# Machine-learning estimates for known or invented materials (not first-principles results)

[ML-r2SCAN+rVV10] MgZn13P4Te8 (space group P-42m): predicted band gap = 1.2 eV